Machine-learning estimates, not calculations

With ML-r2SCAN+rVV10, we obtain for the Ti<sub>5</sub>Si<sub>3</sub>(10-10) (P6<sub>3</sub>/mcm)/Co(100) (Fm-3m) interface a work per unit area to separate the interface into two free surfaces of 5.21 J m-2.